# ML estimates for materials that may not exist (not first-principles results)

Calculations on the β-Ga1.25Al0.75O3/β-AlGa0.5In0.5O3 heterojunction grown on β-Ga2O3(−201) with an ML model of a dielectric-dependent hybrid + SOC (remark: this method failed a lab check) yield a conduction band lineup (β-AlIn0.5Ga0.5O3 measured from β-Al0.75Ga1.25O3) of -0.3 eV.
Calculations on the SrSnO3/Ca0.5Ba0.5SnO3 heterojunction grown on PbSnO3(001) with an ML model of a dielectric-dependent hybrid + SOC (remark: this method failed a lab check) yield a conduction band lineup (Ba0.5Ca0.5SnO3 measured from SrSnO3) of -0.4 eV.
Calculations on KNb0.75Sb0.25O3/K0.5Ag0.5Ta0.5Nb0.5O3 on Ba0.5Pb0.5SnO3(001) with an ML model of a dielectric-dependent hybrid + SOC (remark: this method failed a lab check) yield a conduction band lineup (K0.5Ag0.5Ta0.5Nb0.5O3 measured from KNb0.75Sb0.25O3) of 0.3 eV.
Calculations on La0.5Y0.5Al0.5In0.5O3/SrZr0.5Sn0.5O3 on BaSn0.25Ti0.75O3(001) with an ML model of a dielectric-dependent hybrid + SOC (remark: this method failed a lab check) yield a conduction band lineup (SrZr0.5Sn0.5O3 measured from La0.5Y0.5Al0.5In0.5O3) of 0.2 eV.
With an ML model of a dielectric-dependent hybrid + SOC, we obtain for the BaGe0.5Sn0.5O3/SrHfO3 heterojunction grown on Ba0.5Pb0.5SnO3(001) (remark: this method failed a lab check) a conduction band lineup (SrHfO3 measured from BaSn0.5Ge0.5O3) of 3.9 eV.
With an ML model of a dielectric-dependent hybrid + SOC, we obtain for the β-Al1.5In0.25Ga0.25O3/β-Al1.25In0.25Ga0.5O3 heterojunction grown on β-Ga2O3(010) (remark: this method failed a lab check) a conduction band lineup (β-Al1.25In0.25Ga0.5O3 measured from β-Al1.5In0.25Ga0.25O3) of -0.2 eV.
Calculations on the LaLu0.75Al0.25O3/CaSn0.75Zr0.25O3 heterojunction grown on PbSnO3(001) with an ML model of a dielectric-dependent hybrid + SOC (remark: this method failed a lab check) yield a conduction band lineup (CaZr0.25Sn0.75O3 measured from LaAl0.25Lu0.75O3) of -2.1 eV.
With an ML model of a dielectric-dependent hybrid + SOC, we obtain for the β-Ga1.75Al0.25O3/β-In0.5Al0.5GaO3 heterojunction grown on β-Ga2O3(010) (remark: this method failed a lab check) a conduction band lineup (β-Al0.5In0.5GaO3 measured from β-Al0.25Ga1.75O3) of -0.4 eV.
With an ML model of a dielectric-dependent hybrid + SOC, we obtain for the β-Ga1.75In0.25O3/β-In0.5Al1.5O3 heterojunction grown on β-Al0.5In0.25Ga1.25O3(010) (remark: this method failed a lab check) a conduction band lineup (β-Al1.5In0.5O3 measured from β-In0.25Ga1.75O3) of 1.0 eV.
With an ML model of a dielectric-dependent hybrid + SOC, we obtain for the SrSn0.25Hf0.75O3/BaZrO3 heterojunction grown on Ba0.5Pb0.5ZrO3(001) (remark: this method failed a lab check) a conduction band lineup (BaZrO3 measured from SrHf0.75Sn0.25O3) of -1.0 eV.
With an ML model of a dielectric-dependent hybrid + SOC, we obtain for BiGaO3/Sr0.5Pb0.5HfO3 on CaZrO3(001) (remark: this method failed a lab check) a conduction band lineup (Sr0.5Pb0.5HfO3 measured from BiGaO3) of 0.9 eV.
With an ML model of a dielectric-dependent hybrid + SOC, we obtain for the NaSb0.75Ta0.25O3/BaGe0.75Ti0.25O3 heterojunction grown on KTa0.75Nb0.25O3(001) (remark: this method failed a lab check) a conduction band lineup (BaTi0.25Ge0.75O3 measured from NaTa0.25Sb0.75O3) of 0.2 eV.
With an ML model of a dielectric-dependent hybrid + SOC, we obtain for PbHfO3/SrZrO3 on PbSn0.5Ti0.5O3(001) (remark: this method failed a lab check) a conduction band lineup (SrZrO3 measured from PbHfO3) of 1.2 eV.
Calculations on the PbHfO3/BiIn0.75Sc0.25O3 heterojunction grown on LaSc0.25In0.75O3(001) with an ML model of a dielectric-dependent hybrid + SOC (remark: this method failed a lab check) yield a conduction band lineup (BiSc0.25In0.75O3 measured from PbHfO3) of 0.1 eV.
With an ML model of a dielectric-dependent hybrid + SOC, we obtain for the Sr0.5Ba0.5HfO3/SrTi0.25Sn0.75O3 heterojunction grown on BiAl0.5Sc0.5O3(001) (remark: this method failed a lab check) a conduction band lineup (SrSn0.75Ti0.25O3 measured from Ba0.5Sr0.5HfO3) of -0.5 eV.
Calculations on β-Al1.5In0.5O3/β-Al0.5In0.25Ga1.25O3 on β-Ga2O3(010) with an ML model of a dielectric-dependent hybrid + SOC (remark: this method failed a lab check) yield a conduction band lineup (β-Al0.5In0.25Ga1.25O3 measured from β-Al1.5In0.5O3) of -0.6 eV.
With an ML model of a dielectric-dependent hybrid + SOC, we obtain for the β-Ga0.75Al1.25O3/β-Al0.5In0.25Ga1.25O3 heterojunction grown on β-Al1.25In0.25Ga0.5O3(−201) (remark: this method failed a lab check) a conduction band lineup (β-Al0.5In0.25Ga1.25O3 measured from β-Al1.25Ga0.75O3) of -0.8 eV.
Calculations on the BaTi0.25Hf0.75O3/KTaO3 heterojunction grown on La0.5Bi0.5ScO3(001) with an ML model of a dielectric-dependent hybrid + SOC (remark: this method failed a lab check) yield a conduction band lineup (KTaO3 measured from BaHf0.75Ti0.25O3) of -0.7 eV.
With an ML model of a dielectric-dependent hybrid + SOC, we obtain for Ba0.5Sr0.5HfO3/KTa0.5Nb0.5O3 on BaTiO3(001) (remark: this method failed a lab check) a conduction band lineup (KTa0.5Nb0.5O3 measured from Ba0.5Sr0.5HfO3) of -2.4 eV.
Calculations on the KTaO3/Bi0.5Y0.5ScO3 heterojunction grown on SrTiO3(001) with an ML model of a dielectric-dependent hybrid + SOC (remark: this method failed a lab check) yield a conduction band lineup (Y0.5Bi0.5ScO3 measured from KTaO3) of 1.5 eV.
With an ML model of a dielectric-dependent hybrid + SOC, we obtain for LaAl0.5Sc0.5O3/KTa0.5Nb0.5O3 on AgNbO3(001) (remark: this method failed a lab check) a conduction band lineup (KTa0.5Nb0.5O3 measured from LaAl0.5Sc0.5O3) of -3.1 eV.
With an ML model of a dielectric-dependent hybrid + SOC, we obtain for PbZr0.75Ti0.25O3/LaAlO3 on BaSnO3(001) (remark: this method failed a lab check) a conduction band lineup (LaAlO3 measured from PbZr0.75Ti0.25O3) of 1.0 eV.
With an ML model of a dielectric-dependent hybrid + SOC, we obtain for the β-In0.5Al1.5O3/β-Ga1.25Al0.75O3 heterojunction grown on β-Al0.25In0.25Ga1.5O3(010) (remark: this method failed a lab check) a conduction band lineup (β-Al0.75Ga1.25O3 measured from β-Al1.5In0.5O3) of -0.1 eV.
With an ML model of a dielectric-dependent hybrid + SOC, we obtain for BiScO3/K0.5Na0.5SbO3 on KNbO3(001) (remark: this method failed a lab check) a conduction band lineup (K0.5Na0.5SbO3 measured from BiScO3) of -2.7 eV.